ML estimates (not first-principles results)

monoclinic AuLa2Te5Y [No. 15] / ML-r2SCAN+rVV10 (remark: without LO-TO splitting) / ω_max(Γ) 171 cm⁻¹
orthorhombic Al3Sn2Y3 [No. 63] / ML-DFT (r2SCAN) / free-carrier plasma frequency 2.80 eV
Ti(0001) deposited on ZrO2(210) (polar orthorhombic hafnia type) / ML-r2SCAN+rVV10 with HSE06 band edges / Schottky barrier to the conduction band 1.04 eV
junction between Mg0.9375Hg0.0625S and GaP0.6875As0.3125, strained to GaAs (001) / ML-HSE06 + spin-orbit coupling (remark: this method failed a lab check) / conduction-band offset (GaAs0.3125P0.6875 minus Hg0.0625Mg0.9375S) -0.01 eV
C2/c BiVO4(010) on Imm2 SrSi6N8(100) / ML-r2SCAN+rVV10 with HSE06 band edges / valence-band offset (BiVO4 minus SrSi6N8) -0.81 eV
orthorhombic CN5Sc2Zr6 [No. 36] / ML-DFT (r2SCAN) / Drude plasma frequency calculated with r2SCAN 2.86 eV
crystalline Hf3TiC4 on amorphous HfO2 with 4.5 O/nm² between them / ML-DFT (r2SCAN) (remark: a learned potential made the glass) / unrelaxed interfacial separation energy per unit area 3.67 J/m2
non-crystalline (Ga2O3)0.346(SnO2)0.529(In2O3)0.125 / ML-r2SCAN+rVV10 (remark: a learned potential made the glass) / mass density (ρ) 6.14 g/cc
orthorhombic ordered Cs0.2Rb0.8F [No. 71] / ML-r2SCAN+rVV10 / formation energy -2.92 eV per atom
cubic ordered Cd0.25Zn0.75Te [No. 215] / ML-DFT (r2SCAN) / predicted energy band gap 1.57 eV
orthorhombic antimony(V) oxide(100) surface [No. 59], from the bulk band edges / ML-DFT (r2SCAN) / ionization potential 8.05 eV
rhombohedral BaC4Ni3O12 [No. 155] / ML-DFT (r2SCAN) / compression modulus 114 GPa
monoclinic Ba2Co3Cu8Pd4Zn4 [No. 6] / ML-DFT (r2SCAN) / shear modulus 34.0 GPa
non-crystalline Ge6Sb37Se57 / ML-r2SCAN+rVV10 (remark: a learned potential made the glass) / mass density (ρ) 5.12 g/cc
Y3MgPd [R3] / ML-DFT (r2SCAN) / shear modulus 16.3 GPa
non-crystalline (SiO2)0.765(Y2O3)0.179(Al2O3)0.056 / ML-r2SCAN+rVV10 (remark: a learned potential made the glass) / modulus of elasticity in tension 83 GPa
rhombohedral Co3Ge4Ni [No. 146] / ML-DFT (r2SCAN) / compression modulus 171 GPa
junction between β-In0.25Al0.75GaO3 and β-In0.5Al0.5GaO3, strained to β-Ga2O3 (010) / an ML model of a dielectric-dependent hybrid + spin-orbit coupling (remark: this method failed a lab check) / valence-band offset (β-Al0.75In0.25GaO3 minus β-Al0.5In0.5GaO3) -0.20 eV
RuAl/Ga2AsSb(110) stack / ML-r2SCAN with HSE06 band edges (remark: this method failed a lab check) / Schottky barrier to the conduction band 0.17 eV
orthorhombic AgGaMo2 [No. 63] / ML-r2SCAN+rVV10 / predicted energy band gap 0.00 eV
orthorhombic Bi5ClO7(111) surface [No. 73] / ML-r2SCAN+D4 / ionization potential 5.47 eV
non-crystalline Si0.83Ti0.14Ca0.03O0.624N0.898 / ML-DFT (r2SCAN) (remark: a learned potential made the glass) / low-frequency dielectric constant 8.9
Sr2Bi2O7 [Imma], at 300 K / ML-DFT (r2SCAN) / lattice thermal conductivity κl in the absence of isotopic disorder 2.35 W/m·K
orthorhombic Ca2FeFr2I8 [No. 55] / ML-hybrid DFT (HSE06) / ion-clamped dielectric constant 3.59